Machine-learning estimates, not calculations

P63/mcm Ta5N6(10-10) on Fm-3m NaI(100) by surrogate r2SCAN+rVV10 (remark: this method failed a lab check: work of separation) => W_sep 0.84 J/m2
Ir(111)/tugarinovite-type WO₂(100) by surrogate r2SCAN+rVV10 (remark: this method has passed no lab check, and failed one on pairs that react) => W_sep 2.04 J/m2
cubic YH₂(110)/tetragonal TaMoN(001) interface by surrogate r2SCAN+rVV10 => W_sep 1.7 J/m2
tetragonal BiOBr(001)/tetragonal Cu₂S(101) interface by surrogate r2SCAN+rVV10 => W_sep 0.32 J/m2